ML-DFT-r2SCAN gives Co5Rh6V [I422] a spin-orbit-corrected formation energy per atom of -0.1 eV atom⁻¹.
ML-DFT-r2SCAN gives RaSrZnSn3O6 [P-1] a spin-orbit-corrected formation energy per atom of -1.9 eV atom⁻¹.